| crystal | functional | remark | n-type SBH [eV] |
|---|---|---|---|
| Td-MoTe2/1L-phosphorene contact | ML-r2SCAN+rVV10 with HSE06 band edges | this method failed a lab check | 0.93 |